1. Cs2CaP2O7 (P2_1/c, #14): ML-r²SCAN electron effective mass 0.48 m_e
2. TiSnHg6O7 (P-1, #2): ML-r²SCAN electron effective mass 0.45 m_e
3. Sr2NiPdO5 (R3m): ML-r²SCAN+U electron effective mass 1.76 m_e
4. C32H32N2O4Te4 (P-1): ML-r²SCAN+rVV10 electron effective mass 3.6 m_e
5. Y3Zn9Cd2Ag3Se17 (P31m, #157): ML-r²SCAN+rVV10 electron effective mass 0.176 m_e
6. Ca4CoSi2N6 (Fddd, #70): ML-r²SCAN electron effective mass 4.1 m_e
7. Ba6TiSnO10 (P-1): ML-r²SCAN electron effective mass 1.14 m_e
8. NaTlCaCl4 (I4mm, #107): ML-r²SCAN+rVV10 electron effective mass 0.93 m_e
9. Li2Pb2O3 (C2/m, #12): ML-r²SCAN+rVV10 electron effective mass 0.50 m_e
10. CsScSeS (Pbcm, #57): ML-r²SCAN+rVV10 electron effective mass 0.87 m_e
11. Ba2GeAs2 (P2_1/c, #14): ML-r²SCAN+rVV10 electron effective mass 0.62 m_e
12. Ca3SiCO6 (Imma, #74): ML-r²SCAN electron effective mass 1.51 m_e